A fitted model's guesses for possibly hypothetical materials (not simulated directly).

Within ML-r²SCAN, the (001) surface of SnAs2O7 in P212121 is found to have a surface energy of 0.91 J m⁻².
amorphous SiO2/HfO2 with an oxide layer of 50% Yb and 50% Zr, at 3.6×10¹⁴ cations/cm² was studied in ML-r²SCAN (remark: a learned potential made the glass; this method failed a lab check; the HfO2 is largely crystalline), where its change in threshold voltage equals -0.148 V.
monoclinic Bi3SbCl6 in P2_1/m was studied in ML-r²SCAN, where its ion-clamped dielectric constant equals 5.68.
trigonal Ho2O2S in P-3m1 (at 300 K) was studied in ML-r²SCAN, where its κ_lat without phonon-isotope scattering equals 16.8 W m-1 K-1.
cubic molybdenum (110)/tetragonal zirconia (001), coincidence cell 3 was studied in ML-r²SCAN+rVV10 with HSE06 band edges (remark: this method failed a lab check), where its φ_Bn equals 1.21 eV.
Within ML-r²SCAN+rVV10, the single-layer bismuth oxychloride/zinc (0001) interface is found to have a W_ad (unrelaxed) of 0.28 J m⁻².
Within ML-r²SCAN on a learned potential's paths, vacancy-mediated C self-diffusion in cubic Sc6V26C27 in Pm-3m (path: the easiest) is found to have a migration energy ΔE_m of 3.00 eV.
Within ML-r²SCAN, a (30-1)-oriented monoclinic ordered CaW0.5Mo0.5O4 surface in P2_1/m is found to have a surface energy of 0.44 J m⁻².